AcInO2Se in P21/m, No. 11 by ML-r2SCAN shifted to the HSE06 gap => energy at which direct absorption first reaches 10 per micrometre 3.80 eV
Ca4Lu8MgCu7Se24 in P4/mmm by ML-r²SCAN => d ln μ/d ln V of the magnetic moment μ 0.65
In(101)/Ti-terminated TiB2(0001) by ML-r2SCAN+rVV10 (remark: this method failed a lab check) => work of adhesion (capped at twice the metal surface energy) 1.04 J/m^2
KHICl in Pm by ML-r2SCAN+rVV10 => predicted minimum direct band gap with spin-orbit coupling 4.35 eV
IrSb2Y6 in P-62m, No. 189 by ML-r2SCAN+rVV10 => vt 2.33 km s⁻¹
Cr2MnRb2Se6 in C2/m, No. 12, absolute temperature 300 K by ML-r2SCAN+rVV10 => median vg of heat-carrying phonons 1.95 km s⁻¹
tetragonal CaMoO4(101) contacted by hexagonal Nb3S4(10-10) by ML-r2SCAN+rVV10 with HSE06 band edges (remark: this method failed a lab check) => hole Schottky barrier 4.27 eV
GaInMgS4 in Imma, No. 74 by ML-HSE06 => predicted minimum direct energy gap 1.76 eV